Estimated by a model fitted to DFT

* orthorhombic Ir₃Si₄(100)/orthorhombic BaAg₂(011): ML-estimated r2SCAN+rVV10 interface separation energy 1.8 J m⁻²
* orthorhombic ThS₂(001)/cubic Rb₂PtCl₆(100): ML-estimated r2SCAN+rVV10 interface separation energy 0.5 J m⁻²